# Predictions of a model fitted to DFT for real and hypothetical materials (not simulated directly)

We ran ML-r2SCAN+rVV10 on a film of Pt(001) on N-ended tungsten carbide-structured TaN(10−12) (remark: this method failed a lab check) and found that its interfacial work of separation is 2.6 J/m^2.
We ran ML-r2SCAN+rVV10 on a film of Ru(0001) on MgWO4(010) (remark: this method failed a lab check) and found that its interfacial work of separation is 1.0 J/m^2.
We ran ML-r2SCAN+rVV10 on a film of Ti(0001) on V2O5(001) (remark: this method failed a lab check) and found that its interfacial work of separation is 4.9 J/m^2.
We ran ML-r2SCAN+rVV10 on Mg(0001) on TaN-ended TaN(10−11) (tungsten carbide structure) (remark: this method failed a lab check) and found that its interfacial work of separation is 2.1 J/m^2.
When La(111) on LaAlO3(10−14) (rhombohedral perovskite structure) is calculated with ML-r2SCAN+rVV10 (remark: this method failed a lab check), the interfacial work of separation is 1.6 J/m^2.
We ran ML-r2SCAN+rVV10 on a film of Tl(0001) on TiSi(210) (remark: this method failed a lab check) and found that its interfacial work of separation is 1.2 J/m^2.
We ran ML-r2SCAN+rVV10 on a film of Sc(0001) on TiAl-ended Ti3AlN(001) (remark: this method failed a lab check) and found that its interfacial work of separation is 2.8 J/m^2.
When Cr(110) on SiC(110) (zinc blende structure) is calculated with ML-r2SCAN+rVV10 (remark: this method failed a lab check), the interfacial work of separation is 3.9 J/m^2.
When a film of Os(0001) on diamond-structured C(001) is calculated with ML-r2SCAN+rVV10 (remark: this method failed a lab check), the interfacial work of separation is 4.2 J/m^2.
When Ga(010) on HfSiO4(100) (zircon structure) is calculated with ML-r2SCAN+rVV10 (remark: this method failed a lab check), the interfacial work of separation is 0.7 J/m^2.
When a film of CuZn(110) on baddeleyite-structured ZrO2(−111) is calculated with ML-r2SCAN+rVV10 (remark: this method failed a lab check), the interfacial work of separation is 0.9 J/m^2.
When a film of Au(111) on NaCl(001) is calculated with ML-r2SCAN+rVV10 (remark: this method failed a lab check), the interfacial work of separation is 0.4 J/m^2.